Surrogate-model predictions

We ran ML-r2SCAN+rVV10 on Ag(111) in contact with C-ended antiperovskite-type Ti3AlC(111) (remark: this method has passed no lab check, and failed one on pairs that react) and found that its ideal work of separation is 2.31 J/m^2.
When a film of LaGa2(10-12) [P6/mmm] on SrMg(110) [Pm-3m] is calculated with ML-r2SCAN+rVV10, the ideal work of separation is 1.61 J/m^2.
When a film of PtSb(10-10) [P63/mmc] on In(101) [I4/mmm] is calculated with ML-r2SCAN+rVV10, the ideal work of separation is 1.29 J/m^2.
We ran ML-r2SCAN+rVV10 on a film of HfMo2(100) [Fd-3m] on Ti3SiC2(0001) [P63/mmc] and found that its ideal work of separation is 5.13 J/m^2.
We ran ML-r2SCAN+rVV10 on a film of ScN(100) [Fm-3m] on WS2(0001) [P63/mmc] and found that its ideal work of separation is 0.47 J/m^2.
We ran ML-r2SCAN+rVV10 on a film of Sc2C(0001) [P-3m1] on Lu(10-11) [P63/mmc] and found that its ideal work of separation is 2.35 J/m^2.
We ran ML-r2SCAN+rVV10 on Im-3m Mo(110) on Pnma Ru4Si3(001) and found that its ideal work of separation is 4.72 J/m^2.
We ran ML-r2SCAN+rVV10 on a film of LiZnP(110) [F-43m] on SrGd2O4(001) [Pnma] and found that its ideal work of separation is 0.74 J/m^2.
We ran ML-r2SCAN+rVV10 on a film of As(0001) [R-3m] on Ga(111) [Cmce] and found that its ideal work of separation is 0.79 J/m^2.
We ran ML-r2SCAN+rVV10 on a film of Nb5Te4(100) [I4/m] on PtIn2(110) [Fm-3m] and found that its ideal work of separation is 0.61 J/m^2.
We ran ML-r2SCAN+rVV10 on a film of TaGe2(10-10) [P6222] on HfZrO4(001) [P21] [ferroelectric hafnia (100)] (remark: this method failed a lab check: work of separation) and found that its ideal work of separation is 1.63 J/m^2.
We ran ML-r2SCAN+rVV10 on a film of LiPb(11-20) [R-3m] on MgNb2O6(010) [Pbcn] (remark: this method failed a lab check: work of separation) and found that its ideal work of separation is 1.21 J/m^2.
When a film of PdCoO2(01-12) [R-3m] on CaSe(100) [Fm-3m] is calculated with ML-r2SCAN+rVV10 (remark: this method failed a lab check: work of separation), the ideal work of separation is 0.85 J/m^2.
When a film of NdHg(111) [Pm-3m] on Sr2Ge(100) [Pnma] is calculated with ML-r2SCAN+rVV10 (remark: this method failed a lab check: work of separation), the ideal work of separation is 1.33 J/m^2.
When a film of ZrMo2(100) [Fd-3m] on CuSe2(101) [Pnnm] is calculated with ML-r2SCAN+rVV10, the ideal work of separation is 4.32 J/m^2.
When Pbcm CaNb2O4(100) on F-43m LiAlSi(100) is calculated with ML-r2SCAN+rVV10, the ideal work of separation is 1.47 J/m^2.
We ran ML-r2SCAN+rVV10 on a film of YZn(110) [Pm-3m] on ScNi2(100) [Fd-3m] and found that its ideal work of separation is 3.04 J/m^2.
We ran ML-r2SCAN+rVV10 on Pm-3m ScPd3(100) on I-42d AgAlTe2(103) (remark: this method failed a lab check: work of separation) and found that its ideal work of separation is 2.1 J/m^2.
We ran ML-r2SCAN+rVV10 on Sr(001) on ZrO2(001) (baddeleyite structure) (remark: this method failed a lab check: a work of adhesion's change between two substrates) and found that its ideal work of separation is 1.35 J/m^2.
When a film of NiSi(011) [Pnma] on IrGe(001) [Pnma] is calculated with ML-r2SCAN+rVV10, the ideal work of separation is 2.82 J/m^2.
We ran ML-r2SCAN+rVV10 on a film of Rh(100) [Fm-3m] on Li2PdO2(011) [Immm] (remark: this method failed a lab check: work of separation) and found that its ideal work of separation is 1.28 J/m^2.
We ran ML-r2SCAN+rVV10 on Tl(0001) in contact with TiSi-ended Mn5Si3-type Ti5Si3(10−11) (remark: this method has passed no lab check, and failed one on pairs that react) and found that its ideal work of separation is 1.55 J/m^2.
We ran ML-r2SCAN+rVV10 on P4/mmm NbRu(101) on P4/mmm MnGa(001) and found that its ideal work of separation is 4.17 J/m^2.
When a film of VB(010) [Cmcm] on V2AlC(0001) [P63/mmc] is calculated with ML-r2SCAN+rVV10, the ideal work of separation is 6.14 J/m^2.
When a film of Ti2O(01-11) [P-3m1] on RuAl2(001) [Fddd] is calculated with ML-r2SCAN+rVV10 (remark: this method failed a lab check: work of separation), the ideal work of separation is 3.22 J/m^2.
When a film of PdSb2(100) [Pa-3] on TiN(100) [Fm-3m] is calculated with ML-r2SCAN+rVV10, the ideal work of separation is 1.01 J/m^2.
We ran ML-r2SCAN+rVV10 on P-3m1 CaCd2P2(10-11) on Pc Ag2ZnSiS4(010) and found that its ideal work of separation is 0.61 J/m^2.
We ran ML-r2SCAN+rVV10 on a film of HfSe2(0001) [P-3m1] on BaPdS2(010) [Cmcm] and found that its ideal work of separation is 0.41 J/m^2.
We ran ML-r2SCAN+rVV10 on a film of TiN(100) [Fm-3m] on YSi2(10-11) [P6/mmm] and found that its ideal work of separation is 1.05 J/m^2.
We ran ML-r2SCAN+rVV10 on a film of HfB12(100) [Fm-3m] on ThN(100) [Fm-3m] and found that its ideal work of separation is 3.92 J/m^2.
When a film of Sn(100) [I41/amd] on SiSe2(100) [Ibam] is calculated with ML-r2SCAN+rVV10 (remark: this method failed a lab check: work of separation), the ideal work of separation is 0.21 J/m^2.
When a film of ZrSi(001) [Cmcm] on Nb2O5(100) [C2/c] is calculated with ML-r2SCAN+rVV10 (remark: this method failed a lab check: work of separation), the ideal work of separation is 2.12 J/m^2.